Within an ML model of the study of a defect (r2SCAN+rVV10, against HSE06's band edges, with one trapped carrier's self-interaction removed), N on O's site in CaSb2O4 in C2/m (remark: further charges may be stable) is found to have an E_f(defect) at EF = (EV + EC)/2 for the most favorable chemical potentials of 2.3 eV.
Within ML-r2SCAN+rVV10 with HSE06 band edges, a calcium dopant on a tellurium site (Ca_Te) in Tl2Te3 in Cmc21 (growth conditions giving the lowest defect formation energy) (remark: further charges may be stable) is found to have a midgap formation energy of 1.6 eV.
Zr vacancy in Mg2Zr4CoO11 in C2/m (in the growth that favours it most) was studied in ML-r2SCAN with HSE06 band edges (remark: further charges may be stable), where its midgap formation energy equals 2.2 eV.
O on Cd's site in Ba3CdTeO3 in C2 (in the growth that favours it most) was studied in ML-r2SCAN+rVV10 with HSE06 band edges (remark: further charges may be stable), where its midgap formation energy equals 1.6 eV.
An indium dopant on a beryllium site (In_Be) in BeS in F-43m was studied in an ML model of the study of a defect (r2SCAN, against HSE06's band edges) (remark: further charges may be stable), where its E_f(defect) at EF = (EV + EC)/2 for the most favorable chemical potentials equals 1.3 eV.
A tungsten dopant on a tantalum site (W_Ta) in TaON in P21/c (growth conditions giving the lowest defect formation energy) was studied in ML-r2SCAN with HSE06 band edges (remark: further charges may be stable), where its midgap formation energy equals 0.4 eV.
Within an ML model of the study of a defect (r2SCAN+rVV10, against HSE06's band edges), a fluorine interstitial (F_i) in Cd3SI4 in I-4m2 (remark: further charges may be stable) is found to have an E_f(defect) at EF = (EV + EC)/2 for the most favorable chemical potentials of 0.8 eV.
Within ML-r2SCAN with HSE06 band edges, a zirconium dopant on a lanthanum site (Zr_La) in La2Cu2O2TeS in P4mm (growth conditions giving the lowest defect formation energy) (remark: further charges may be stable) is found to have a midgap formation energy of 1.5 eV.
Within ML-r2SCAN+rVV10 with HSE06 band edges, C on S's site in BS in R-3m (in the growth that favours it most) (remark: further charges may be stable) is found to have a midgap formation energy of 2.8 eV.
Within ML-r2SCAN with HSE06 band edges, Ge on P's site in BeGeP2 in I-42d (in the growth that favours it most) (remark: further charges may be stable) is found to have a midgap formation energy of 1.1 eV.
Within ML-r2SCAN+rVV10 with HSE06 band edges, an oxygen dopant on a tellurium site (O_Te) in CuGa2AsTe2 in I-4m2 (growth conditions giving the lowest defect formation energy) (remark: further charges may be stable) is found to have a midgap formation energy of 2.0 eV.
Within ML-r2SCAN with HSE06 band edges, a nitrogen dopant on a tin site (N_Sn) in Ta2FePtSn2 in I-42d (growth conditions giving the lowest defect formation energy) (remark: further charges may be stable) is found to have a midgap formation energy of 6.2 eV.
Within ML-r2SCAN with HSE06 band edges, a hydrogen interstitial (H_i) in NbFeBeAl in F-43m (growth conditions giving the lowest defect formation energy) (remark: further charges may be stable) is found to have a midgap formation energy of 1.3 eV.
A cadmium-on-oxygen antisite (Cd_O) in BaCd(CO3)2 in R-3 (growth conditions giving the lowest defect formation energy) was studied in ML-r2SCAN with HSE06 band edges (remark: further charges may be stable), where its midgap formation energy equals 3.3 eV.
Within ML-r2SCAN with HSE06 band edges, a native oxygen interstitial (O_i) in BiCuW2O8 in P-1 (growth conditions giving the lowest defect formation energy) (remark: further charges may be stable) is found to have a midgap formation energy of 0.6 eV.
Within ML-r2SCAN with HSE06 band edges, a germanium interstitial (Ge_i) in LuNbO4 in P2/c (growth conditions giving the lowest defect formation energy) (remark: further charges may be stable) is found to have a midgap formation energy of 1.8 eV.
A silver interstitial (Ag_i) in Sb8Se9S3 in P-1 was studied in an ML model of the study of a defect (r2SCAN+rVV10, against HSE06's band edges) (remark: further charges may be stable), where its E_f(defect) at EF = (EV + EC)/2 for the most favorable chemical potentials equals 0.4 eV.
A magnesium dopant on an indium site (Mg_In) in LiIn5Se8 in P-42m (growth conditions giving the lowest defect formation energy) was studied in ML-r2SCAN+rVV10 with HSE06 band edges (remark: further charges may be stable), where its midgap formation energy equals 0.6 eV.
Within ML-r2SCAN+rVV10 with HSE06 band edges, a missing antimony atom (V_Sb) in Cs3Ag3Sb2 in R-3m (growth conditions giving the lowest defect formation energy) (remark: further charges may be stable) is found to have a midgap formation energy of 1.6 eV.
A nitrogen dopant on a sulfur site (N_S) in Mg2Cd3TeS4 in I-4m2 (growth conditions giving the lowest defect formation energy) was studied in ML-r2SCAN+rVV10 with HSE06 band edges (remark: further charges may be stable), where its midgap formation energy equals 2.1 eV.
Interstitial H in Mg3Zn2O5 in I4/mmm was studied in an ML model of the study of a defect (r2SCAN, against HSE06's band edges) (remark: further charges may be stable), where its E_f(defect) at EF = (EV + EC)/2 for the most favorable chemical potentials equals 1.6 eV.
Interstitial Au in Cu5Ga3Al2Se9S in C2 (in the growth that favours it most) was studied in ML-r2SCAN+rVV10 with HSE06 band edges (remark: further charges may be stable), where its midgap formation energy equals 1.9 eV.
A magnesium dopant on a gallium site (Mg_Ga) in CuCdGaSe3 in Cm (growth conditions giving the lowest defect formation energy) was studied in ML-r2SCAN with HSE06 band edges (remark: further charges may be stable), where its midgap formation energy equals 0.2 eV.
A sulfur dopant on a phosphorus site (S_P) in RuAsP in Pmn21 (growth conditions giving the lowest defect formation energy) was studied in ML-r2SCAN with HSE06 band edges (remark: further charges may be stable), where its midgap formation energy equals 0.3 eV.
A zinc-on-magnesium antisite (Zn_Mg) in MgZnSn2As4 in I-4 (growth conditions giving the lowest defect formation energy) was studied in ML-r2SCAN+rVV10 with HSE06 band edges (remark: further charges may be stable), where its midgap formation energy equals 0.0 eV.
Interstitial Sr in BaF2 in Fm-3m (in the growth that favours it most) was studied in ML-r2SCAN with HSE06 band edges (remark: further charges may be stable), where its midgap formation energy equals -2.2 eV.
An iron dopant on a copper site (Fe_Cu) in CaBiCuS3 in P21/m (growth conditions giving the lowest defect formation energy) was studied in ML-r2SCAN with HSE06 band edges (remark: further charges may be stable), where its midgap formation energy equals 0.8 eV.
Within ML-r2SCAN+rVV10 with HSE06 band edges, a missing magnesium atom (V_Mg) in MgZnS2 in I-42d (growth conditions giving the lowest defect formation energy) (remark: further charges may be stable) is found to have a midgap formation energy of 1.6 eV.
A nitrogen dopant on a selenium site (N_Se) in Sb2Se3 in C2/m (growth conditions giving the lowest defect formation energy) was studied in ML-r2SCAN+rVV10 with HSE06 band edges (remark: further charges may be stable), where its midgap formation energy equals 2.4 eV.
Within ML-r2SCAN with HSE06 band edges, a vanadium dopant on a hafnium site in HfS2 in Fd-3m (growth conditions giving the lowest defect formation energy) (remark: further charges may be stable) is found to have a midgap formation energy of 0.8 eV.
A missing strontium atom (V_Sr) in SrAs3 in P1 (growth conditions giving the lowest defect formation energy) was studied in ML-r2SCAN with HSE06 band edges (remark: further charges may be stable), where its midgap formation energy equals 1.3 eV.
A potassium dopant on a barium site (K_Ba) in monoclinic Ba2BiSbO6 (growth conditions giving the lowest defect formation energy) was studied in ML-r2SCAN with HSE06 band edges (remark: further charges may be stable), where its midgap formation energy equals -0.6 eV.